{"formula": "PdPo7O16", "sg": "C2", "case": "Pd and Po on each other's sites, charge: 0", "xc": "ML-r2SCAN+rVV10", "E_f (close antisite pair) [eV]": 1.5}
{"formula": "Ti2O2(TeO3)", "sg": "P21/c", "case": "Ti and Te on each other's sites, charge: 0", "xc": "ML-r2SCAN+U", "E_f (close antisite pair) [eV]": 2.4}